# ML estimates for real and hypothetical materials (not first-principles results)

- Bi dissolved in Cu at 450 K: ML-r²SCAN Gibbs free energy of grain boundary segregation -1.05 eV
- Rh in Pt at 500 K: ML-r²SCAN Gibbs free energy of grain boundary segregation 0.06 eV
- K dissolved in Mo at 800 K: ML-r²SCAN Gibbs free energy of grain boundary segregation -2.25 eV
- Mg dissolved in Ir at 550 K: ML-r²SCAN Gibbs free energy of grain boundary segregation -0.42 eV
- Au in Cu at 800 K: ML-r²SCAN Gibbs free energy of grain boundary segregation -0.32 eV
- Sr in Ru at 800 K: ML-r²SCAN Gibbs free energy of grain boundary segregation -1.65 eV
- Ga dissolved in Cu at 800 K: ML-r²SCAN Gibbs free energy of grain boundary segregation -0.22 eV
- C dissolved in Pt at 600 K: ML-r²SCAN Gibbs free energy of grain boundary segregation -0.35 eV
- Tl dissolved in Pt at 450 K: ML-r²SCAN Gibbs free energy of grain boundary segregation -0.48 eV
- Zn in Al at 900 K: ML-r²SCAN Gibbs free energy of grain boundary segregation -0.16 eV
- Rh dissolved in Cu at 700 K: ML-r²SCAN Gibbs free energy of grain boundary segregation -0.13 eV
- I dissolved in Ag at 450 K: ML-r²SCAN Gibbs free energy of grain boundary segregation -0.67 eV
- Tl in Al at 800 K: ML-r²SCAN Gibbs free energy of grain boundary segregation -0.74 eV
- Re dissolved in Cu at 450 K: ML-r²SCAN Gibbs free energy of grain boundary segregation -0.27 eV
- H dissolved in Ni at 900 K: ML-r²SCAN Gibbs free energy of grain boundary segregation -0.26 eV
- Ga in Co at 600 K: ML-r²SCAN Gibbs free energy of grain boundary segregation -0.20 eV
- Tc dissolved in Ti at 700 K: ML-r²SCAN Gibbs free energy of grain boundary segregation -0.44 eV
- Tl-doped hcp-Co at 800 K: ML-r²SCAN Gibbs free energy of grain boundary segregation -0.81 eV
- Re in Al at 500 K: ML-r²SCAN Gibbs free energy of grain boundary segregation -0.30 eV
- Tc in Al at 550 K: ML-r²SCAN Gibbs free energy of grain boundary segregation -0.28 eV
- Y dissolved in Ag at 900 K: ML-r²SCAN Gibbs free energy of grain boundary segregation -0.36 eV
- Pd in Ti at 500 K: ML-r²SCAN Gibbs free energy of grain boundary segregation -0.33 eV
- In dissolved in Cu at 750 K: ML-r²SCAN Gibbs free energy of grain boundary segregation -0.55 eV
- Cl dissolved in Au at 550 K: ML-r²SCAN Gibbs free energy of grain boundary segregation -0.54 eV
- N dissolved in W at 500 K: ML-r²SCAN Gibbs free energy of grain boundary segregation -2.88 eV
- B dissolved in Ir at 850 K: ML-r²SCAN Gibbs free energy of grain boundary segregation -1.60 eV
- Zr in Pt at 400 K: ML-r²SCAN Gibbs free energy of grain boundary segregation -0.26 eV
- Pd dissolved in Ti at 600 K: ML-r²SCAN Gibbs free energy of grain boundary segregation -0.32 eV
- Mn dissolved in Co at 650 K: ML-r²SCAN Gibbs free energy of grain boundary segregation -0.25 eV
- Pd dissolved in Al at 550 K: ML-r²SCAN Gibbs free energy of grain boundary segregation -0.38 eV
- As dissolved in Al at 750 K: ML-r²SCAN Gibbs free energy of grain boundary segregation -0.47 eV
- F dissolved in Rh at 600 K: ML-r²SCAN Gibbs free energy of grain boundary segregation -1.39 eV